Estimated by a model fitted to DFT

{"compound": "hexagonal Co(10-10) on an orthorhombic Y4C5(100) substrate", "method": "surrogate r2SCAN+rVV10", "work of separation W_sep [J m⁻²]": 2.34}
{"compound": "tetragonal CrO2(101) on a cubic PtSn2(111) substrate", "method": "surrogate r2SCAN+rVV10", "work of separation W_sep [J m⁻²]": 1.22}
{"compound": "Pm-3m ZrRh3(100) on R-3m Cs2O(10-14)", "method": "surrogate r2SCAN+rVV10", "remark": "this method failed a lab check: work of separation", "work of separation W_sep [J m⁻²]": 1.07}
{"compound": "Pm-3n Mo3Si(110) on Pm-3m LiTl(110)", "method": "surrogate r2SCAN+rVV10", "work of separation W_sep [J m⁻²]": 2.5}
{"compound": "Ba(110) deposited on RhSi(001) (FeSi structure)", "method": "surrogate r2SCAN+rVV10", "remark": "this method has passed no lab check, and failed one on pairs that react", "work of separation W_sep [J m⁻²]": 2.18}
{"compound": "Fd-3m ScNi2(111) on F-43m CdSe(111)A", "method": "surrogate r2SCAN+rVV10", "remark": "this method failed a lab check: work of separation", "work of separation W_sep [J m⁻²]": 2.2}
{"compound": "fcc Al(100) on a trigonal SiO2(10-10) substrate", "method": "surrogate r2SCAN+rVV10", "remark": "this method failed a lab check: work of separation", "work of separation W_sep [J m⁻²]": 2.34}
{"compound": "Pm-3m TmIn3(100) on R32 Ni3Se2(10-11)", "method": "surrogate r2SCAN+rVV10", "work of separation W_sep [J m⁻²]": 1.72}
{"compound": "cubic CsPbCl3(100) on an orthorhombic Bi2GeO5(100) substrate", "method": "surrogate r2SCAN+rVV10", "work of separation W_sep [J m⁻²]": 0.59}
{"compound": "hexagonal TaSi2(10-10) on a rhombohedral PdCoO2(0001) substrate", "method": "surrogate r2SCAN+rVV10", "work of separation W_sep [J m⁻²]": 5.07}
{"compound": "tetragonal Bi2O2Te(101) on a cubic NaF(100) substrate", "method": "surrogate r2SCAN+rVV10", "work of separation W_sep [J m⁻²]": 0.31}
{"compound": "Pm-3m SrHg(111) on Fd-3m MgCu2(110)", "method": "surrogate r2SCAN+rVV10", "work of separation W_sep [J m⁻²]": 1.89}